Approximate values: calculated results with some random noise added.

The approximate r2SCAN+rVV10 with HSE06 band edges prediction for the hole barrier from the lower sheet into the upper of a bilayer with CaFI on top of arsenene (remark: this method failed a lab check: barrier for holes) is about 1.42 eV.
Using approximate r2SCAN, we find that the vacancy formation energy for vacancy-mediated vanadium diffusion on the W sublattice in bcc W is 3.79 eV.
In the case of a pair made of C on the Si site and O on the N site in β-Si₃N₄ (remark: C_Si–O_N(-7) can rearrange into a lower defect; the host may rearrange around C_Si–O_N(-7); C_Si–O_N(-7) may not be converged; some electrons of C_Si–O_N(-7) may be the host's own), the metastable transition level below conduction band (-6/-7) from approximate HSE06 is about -0.45 eV.
The binding energy (positive if they attract) (between neutral defects) that approximate HSE06 assigns to a pair made of a substitutional Zn impurity and an interstitial Na atom in Si-I is about 1.51 eV.
When the a-Ti₀.₅₀Si₀.₅₀/Si contact with Si-site S in the film (wide sample #9, site #8, neighbors 5 × Ti, 3 × Si) is treated with approximate r2SCAN (VASP, relaxed, k points: 3), the shift of the electron barrier is about 0.01 eV.
The approximate r2SCAN+rVV10 with HSE06 band edges functional places the hole barrier from the lower sheet into the upper for a bilayer with HgI₂ on top of GaS (remark: this method failed a lab check: barrier for holes) at about -0.69 eV.
In the case of Ga-doped a-Ti₀.₅₀(Si,Ge)0.50/Si₀.₅Ge₀.₅ contact sample 4 (dopant on Si site 1, plane 3, coordination: 3 Ge + 1 Si), the segregation energy from the bulk from approximate r2SCAN (VASP, relaxed) is -0.77 eV.
